To the reader: each result here is what a machine-learned model estimates the named functional would give, not a calculation or measurement. Some random noise has been added.

Using surrogate r2SCAN, we find that the segregation energy per atom (most stable interface position minus a position inside the semiconductor) for the Mg-on-Si substitution at the interface of YZn (relaxed from COD 1541248) on Si(110) (remark: an idealized interface) is about -3.4 eV.
We consider the 1NN complex of the O_i defect with substitutional F on the Si site in SiGe (F-43m), for which the surrogate HSE06 pairing energy (isolated neutral defects minus neutral pair, positive if bound) is 1.7 eV.
This section concerns Br substituting for Ge and one Al atom in an interstitial position on neighbouring sites in SiGe (F-43m), whose pairing energy (isolated neutral defects minus neutral pair, positive if bound) in surrogate HSE06 is 3.5 eV.
Our surrogate r2SCAN estimate of the interface segregation energy for one Be atom in place of a host Ge atom at an interface site in the Nb3Ge/Ge(110) stack (remark: an idealized interface) is -1.09 eV.
For a system consisting of the B_i defect in the first coordination shell of an extra Ru atom between lattice sites in SiGe (F-43m), the surrogate HSE06 binding energy (energy released when two neutral defects form a neutral pair) is about 1.69 eV.
For a system consisting of tetragonal zirconia-type HfO2(001) coated with Ta(110), with N at 0.20 monolayer coverage at the boundary (remark: this method failed a lab check: a work of adhesion's change between two substrates), the surrogate r2SCAN+rVV10 work of separation after relaxation is 2.63 J/m².
We report the surrogate r2SCAN bulk-to-interface segregation energy for a single F interstitial at the junction of TaPt2 and Si(001) (remark: an idealized interface) as about -2.1 eV.
Based on surrogate r2SCAN, the dopant segregation energy (best interface site relative to the semiconductor interior, negative if the interface is preferred) for the amorphous Ta0.6Si0.4O2.3/Si(001) interface with the Fe_i defect (remark: an idealized interface; a learned potential made the glass) is estimated at -0.28 eV.
The table lists the surrogate r2SCAN segregation energy for Au at an interstitial site at the junction of Nb3Pt and Si(110) (remark: an idealized interface) as -2.7 eV.
